ML estimates for materials that may not exist

We ran ML-r2SCAN+U shifted to the HSE06 gap on Ce₂NBr₃ (space group Ibam) and found that its RI at 589 nm (along c) is 2.06.

When Na₉ZrSi₄S₁₂ (space group P-1) is calculated with ML-r2SCAN shifted to the HSE06 gap, the RI at 589 nm (along c) is 2.12.

When TmAlO₃ (space group R-3c) is calculated with ML-r2SCAN shifted to the HSE06 gap, the RI at 589 nm (along c) is 1.93.

When C4H4O6Ru (space group P212121) is calculated with ML-r2SCAN shifted to the HSE06 gap+SOC, the RI at 589 nm (along c) is 1.85.

We ran ML-r2SCAN shifted to the HSE06 gap on Nb₃P₂NO₁₅ (space group C2/c) and found that its RI at 589 nm (along c) is 1.96.

When CaMoON₂ (space group C222₁) is calculated with ML-r2SCAN shifted to the HSE06 gap, the RI at 589 nm (along c) is 3.23.

We ran ML-r2SCAN shifted to the HSE06 gap on ZrOS (space group P4/nmm) and found that its RI at 589 nm (along c) is 3.11.

We ran ML-r2SCAN+rVV10 shifted to the HSE06 gap on ZrBr₄ (space group Fmmm) and found that its RI at 589 nm (along c) is 2.15.

We ran ML-r2SCAN shifted to the HSE06 gap on NaPF₆ (space group P42₁2) and found that its RI at 589 nm (along c) is 1.34.

We ran ML-r2SCAN+rVV10 shifted to the HSE06 gap on Cs₃AgTeS₉ (space group Cmce) and found that its RI at 589 nm (along c) is 2.44.

When Dy7O9F3 (space group R3) is calculated with ML-r2SCAN shifted to the HSE06 gap, the RI at 589 nm (along c) is 1.87.

When Ba₂MnSe₃F₂ (space group Pnma) is calculated with ML-r2SCAN shifted to the HSE06 gap, the RI at 589 nm (along c) is 2.06.

When TiNb(AsO4)3 (space group R3c) is calculated with ML-r2SCAN shifted to the HSE06 gap, the RI at 589 nm (along c) is 1.91.

When Ni5MnO4(AsO3)2 (space group Pmc21) is calculated with ML-r2SCAN+U shifted to the HSE06 gap, the RI at 589 nm (along c) is 2.08.

We ran ML-r2SCAN shifted to the HSE06 gap on CsLiRe2O8 (space group P-1) and found that its RI at 589 nm (along c) is 1.84.

When BaNaTl₂CuBi₂F₁₄ (space group C2/c) is calculated with ML-r2SCAN shifted to the HSE06 gap, the RI at 589 nm (along c) is 1.71.

We ran ML-r2SCAN+rVV10 shifted to the HSE06 gap on CsNaZrSe3 (space group Cmcm) and found that its RI at 589 nm (along c) is 2.78.

When CdMnS₂ (space group P3m1) is calculated with ML-r2SCAN+rVV10 shifted to the HSE06 gap, the RI at 589 nm (along c) is 2.40.

We ran ML-r2SCAN shifted to the HSE06 gap on Rb₂H₂Cl₃F (space group Fmm2) and found that its RI at 589 nm (along c) is 1.53.

When InGe₂Cl₅ (space group I4/mcm) is calculated with ML-r2SCAN+rVV10 shifted to the HSE06 gap, the RI at 589 nm (along c) is 2.28.

We ran ML-r2SCAN+rVV10 shifted to the HSE06 gap on Rb₄RaI₃Cl₃ (space group C2/m) and found that its RI at 589 nm (along c) is 1.71.

When Cs₆Yb₆Ge₂Bi₃P₅ (space group Pmn2₁) is calculated with ML-r2SCAN+rVV10 shifted to the HSE06 gap, the RI at 589 nm (along c) is 3.29.

When BeH (space group C2/m) is calculated with ML-r2SCAN+rVV10 shifted to the HSE06 gap, the RI at 589 nm (along c) is 2.29.

We ran ML-r2SCAN shifted to the HSE06 gap on Mg₄N₂S (space group Cmcm) and found that its RI at 589 nm (along c) is 2.42.

We ran ML-r2SCAN+rVV10 shifted to the HSE06 gap on C₃H₇CdNO₇ (space group I-4) and found that its RI at 589 nm (along c) is 1.59.

We ran ML-r2SCAN shifted to the HSE06 gap on scheelite-type NaBiMo₂O₈ (space group I-4) and found that its RI at 589 nm (along c) is 2.25.

We ran ML-r2SCAN+rVV10 shifted to the HSE06 gap on Cs₂MgSiO₄ (space group Cmc2₁) and found that its RI at 589 nm (along c) is 1.69.

We ran ML-r2SCAN shifted to the HSE06 gap on ScGaN₂ (space group Pmc2₁) and found that its RI at 589 nm (along c) is 2.42.

When K₃BiO (space group P6₃22) is calculated with ML-r2SCAN shifted to the HSE06 gap, the RI at 589 nm (along c) is 2.79.

We ran ML-r2SCAN+rVV10 shifted to the HSE06 gap on Li₄CePu₃S₈ (space group R-3m) and found that its RI at 589 nm (along c) is 2.33.

When TlLiSr₂Br₆ (space group R3) is calculated with ML-r2SCAN+rVV10 shifted to the HSE06 gap, the RI at 589 nm (along c) is 1.85.

When MgTi₂O₂(AsO₄)₂ (space group Fdd2) is calculated with ML-r2SCAN shifted to the HSE06 gap, the RI at 589 nm (along c) is 2.00.